Formula & Space group & Functional & Result \\
\hline
Er2S3 & P21/m & ML-r2SCAN shifted to the HSE06 gap & Δn(589 nm) 0.04 \\
KNaMnO2 & C2/m & ML-r2SCAN+U and HSE06 & integrated molar absorption coefficient of the strongest IR band 427 km/mol \\